Predictions of a model fitted to DFT for materials that may not exist (not calculations).

Calculations on C₂₀H₂₂N₂O₁₀Se₂Zn [No. 12] with ML-r2SCAN+rVV10 yield a hole mass of 6.8 m₀.